{"formula": "Fm-3m Ag(100) on Cmcm AgCuS(010)", "xc": "ML-r2SCAN+rVV10 with HSE06 band edges", "remark": "this method failed a lab check", "electron barrier [eV]": 0.55}
{"formula": "P63/mmc Hf3Al3C5(0001) on P-3m1 BaMg2As2(10-11)", "xc": "ML-r2SCAN+rVV10 with HSE06 band edges", "remark": "this method failed a lab check", "electron barrier [eV]": 0.16}
{"formula": "I4/mmm Hf3Te2(001)/I-42m Cu2ZnGeS4(001) interface", "xc": "ML-r2SCAN+rVV10 with HSE06 band edges", "remark": "this method failed a lab check", "electron barrier [eV]": 0.86}
{"formula": "Pnma Nb2C(100) on I41/amd ScPO4(100)", "xc": "ML-r2SCAN+rVV10 with HSE06 band edges", "remark": "this method failed a lab check", "electron barrier [eV]": 1.58}
{"formula": "Im-3m Nb(100)/P63/mmc LiNbO2(0001) interface", "xc": "ML-r2SCAN+rVV10 with HSE06 band edges", "remark": "this method failed a lab check", "electron barrier [eV]": 1.52}
{"formula": "P63/mmc Tl(10-10)/Fdd2 Sr3P4(100) interface, coincidence cell 3", "xc": "ML-r2SCAN+rVV10 with HSE06 band edges", "remark": "this method failed a lab check", "electron barrier [eV]": 0.44}
{"formula": "Cmcm V2B3(111) on P-3m1 SnS2(0001)", "xc": "ML-r2SCAN+rVV10 with HSE06 band edges", "remark": "this method failed a lab check", "electron barrier [eV]": 0.61}
{"formula": "C2/m TaAs2(20-1)/Pnma LaCrO3(100) interface", "xc": "ML-r2SCAN+rVV10 with HSE06 band edges", "remark": "this method failed a lab check", "electron barrier [eV]": 1.85}